Machine-learning estimates, not calculations

[ML-estimated HSE06] 3C-carborundum, native C interstitial adjacent to an In-on-Si substitution: binding energy of the complex (energy cost of separating the pair) for (In_Si-Cᵢ)⁰ from In_Si⁻ + Cᵢ⁺ = 0.9 eV